Crystal & Symmetry & Case & Functional & Result \\
\hline
Mn3Ga8Co12Ru9 & Pmmm & - & ML-r2SCAN & reflectivity for light of wavelength 633 nm 56.4 % \\
Ni$_{2}$CuV$_{4}$FrO$_{13}$ & #2 & - & ML-r2SCAN & conduction-band polaron binding energy 195 meV \\
ZnLa$_{4}$Ge$_{3}$ & #25 & - & ML-r2SCAN & cell volume per atom 27.5 Å³ per atom \\
GdGaO3 & R3c & - & ML-r2SCAN+U & estimated direct-gap volume deformation potential a$_{V}$ -8.26 eV \\
V$_{3}$Y$_{2}$O$_{9}$ & #4 & - & ML-r2SCAN+U shifted to the HSE06 gap & lowest photon energy with direct absorption coefficient α$_{dir}$ ≥ 10 μm⁻¹ 2.47 eV \\
Cu$_{2}$IrSc$_{3}$ & #65 & - & ML-r2SCAN & lowest plasmon frequency 13.0 eV \\
Zn2MnOs2O8 & C2/c & at 300 K & ML-r2SCAN+U & wave-like tunneling share of κ$_{L}$ in percent 7.8 \\
Pd$_{3}$NiNbTa & #216 & - & ML-r2SCAN & reflectivity for light of wavelength 650 nm 55.8 % \\
Zn$_{2}$Ca$_{3}$SrO$_{6}$ & #8 & - & ML-r2SCAN and HSE06 & band center of the strongest IR absorption 297 cm^-1 \\
LaCaSi$_{4}$ & #119 & - & ML-r2SCAN & ρλ figure of merit along the worst transport axis 29.6 ×10⁻¹⁶ Ω m² \\
TaRb$_{2}$Te$_{3}$O$_{12}$ & #166 & - & ML-r2SCAN+U & resistivity–mean free path product (ρλ) 52.1 ×10⁻¹⁶ Ω m² \\
InEuBr$_{3}$ & #63 & - & ML-r2SCAN+rVV10 & μ_0M_s 0.503 T \\
Mn$_{3}$AsO$_{9}$ & #9 & - & ML-r2SCAN shifted to the HSE06 gap & lowest photon energy with direct absorption coefficient α$_{dir}$ ≥ 10 μm⁻¹ 2.63 eV \\
Ta$_{5}$Mo$_{4}$ & #139 & - & ML-r2SCAN & lowest plasmon frequency 16.7 eV \\
HfY$_{2}$As$_{3}$ & #139 & - & ML-r2SCAN & imaginary part of the interband dielectric function at 1.25 eV 5.23 \\
Mo$_{3}$Ga$_{3}$HfSe$_{8}$S$_{4}$ & #155 & - & ML-r2SCAN shifted to the HSE06 gap with spin–orbit coupling & absorption coefficient at 589 nm from direct transitions 4.8 per μm \\